ML estimates for known or invented materials (not simulated directly)

ML-r2SCAN+U gives Ni2Te3O8 (P63/mmc) an elastic constant (C44) of 30.2 GPa. ML-r2SCAN+U predicts that the manganese titanium uranium oxide MnTiUO6 (C2/c) has an elastic constant (C44) of 50.8 GPa. ML-r2SCAN+rVV10 gives arsenic monosulfide (Fm-3m) an elastic constant (C44) of 14.7 GPa. ML-r2SCAN gives the titanium aluminum carbide Ti3AlC (Cmcm) an elastic constant (C44) of 106.2 GPa. ML-r2SCAN gives the zirconium tantalum nitride Zr5TaN6 (C2/m) an elastic constant (C44) of 181.2 GPa. ML-r2SCAN gives the molybdenum gallium arsenide Mo6GaAs2 (P-62m) an elastic constant (C44) of 84.5 GPa. ML-r2SCAN predicts that the Ti-Nb-Ga-Cu compound Ti8Nb3Ga12Cu (Pm) has an elastic constant (C44) of 93.4 GPa. ML-r2SCAN gives Ta3Ti2Nb2Cu12O24 (Pbcn) an elastic constant (C44) of 32.2 GPa. ML-r2SCAN gives the Ba-Rh-Ga compound Ba3Rh4Ga4 (I-43m) an elastic constant (C44) of 31.8 GPa. ML-r2SCAN predicts that the vanadium ruthenium boride VRuB3 (Cmcm) has an elastic constant (C44) of 201.1 GPa. ML-r2SCAN gives CuSi2Ni2GePt2 (Pmc21) an elastic constant (C44) of 84.8 GPa. ML-r2SCAN gives Sr2FeAl3 (P63/mmc) an elastic constant (C44) of 39.3 GPa. ML-r2SCAN predicts that BaCa3Fe10Cu2Rh8 (C2/m) has an elastic constant (C44) of 42.0 GPa. ML-r2SCAN predicts that the calcium silver germanide CaAg4Ge12 (Im-3) has an elastic constant (C44) of 19.7 GPa. ML-r2SCAN+U and HSE06 predicts that the titanium vanadium oxide TiVO4 (Pmn21) has an elastic constant (C44) of 55.8 GPa. ML-r2SCAN gives the Rh-Pt-Sn compound RhPt3Sn4 (P2/m) an elastic constant (C44) of 61.7 GPa. ML-r2SCAN predicts that the potassium arsenide KAs5 (Pna21) has an elastic constant (C44) of 8.3 GPa. ML-r2SCAN predicts that the Mn-Cu-In-Sn compound Mn2Cu4InSn (R-3m) has an elastic constant (C44) of 40.0 GPa. ML-r2SCAN gives Sr2MnC4Si3 (P-4m2) an elastic constant (C44) of 58.3 GPa. ML-r2SCAN gives barium thiosilicate (P21/m) an elastic constant (C44) of 18.0 GPa. ML-r2SCAN predicts that the Y-Co-Ga compound Y3Co4Ga2 (C2/m) has an elastic constant (C44) of 37.6 GPa. ML-r2SCAN gives MnCu3Te15Rh3S4 (C2/m) an elastic constant (C44) of 25.8 GPa. ML-r2SCAN predicts that YNi4Cd (F-43m) has an elastic constant (C44) of 76.6 GPa. ML-r2SCAN gives the lanthanum nickel oxide La5Ni3O (I4/mcm) an elastic constant (C44) of 14.2 GPa. ML-r2SCAN gives La3MgSbS7 (P63) an elastic constant (C44) of 29.0 GPa. ML-r2SCAN gives the Co-Zn-Ga compound CoZn9Ga2 (P4/mmm) an elastic constant (C44) of 39.4 GPa. ML-r2SCAN predicts that the Sr-Ag-Au compound SrAg6Au6 (Immm) has an elastic constant (C44) of 24.9 GPa. ML-r2SCAN+rVV10 predicts that Y16Al3InSe2S6 (P-421m) has an elastic constant (C44) of 40.4 GPa. ML-r2SCAN predicts that Zr2Ti6BiSb3P4 (P3m1) has an elastic constant (C44) of 80.4 GPa. ML-r2SCAN+rVV10 predicts that BBiS3 (P21/m) has an elastic constant (C44) of 6.5 GPa. ML-r2SCAN+rVV10 gives C10H14NiN4O8 (P-1) an elastic constant (C44) of 13.2 GPa. ML-r2SCAN predicts that the Ni-Ga compound Ni5Ga3 (Pbam) has an elastic constant (C44) of 89.3 GPa.